Estimated by a model fitted to DFT

| compound | theory | remark | work per unit area to separate the interface into two free surfaces [J/m2] |
|---|---|---|---|
| Fm-3m Pt(111) on Fm-3m Ni(110) | ML-estimated r²SCAN+rVV10 | - | 4.6 |
| hexagonal PtSb(10-11) grown on orthorhombic Zr3AlN(001) | ML-estimated r²SCAN+rVV10 | - | 3.6 |
| L12 ThRh3(100) grown on cubic SrHg(100) | ML-estimated r²SCAN+rVV10 | - | 3.2 |
| P63/mmc Ru(10-11) on Fm-3m K2S(111) | ML-estimated r²SCAN+rVV10 | this method failed a lab check: work of separation | 0.7 |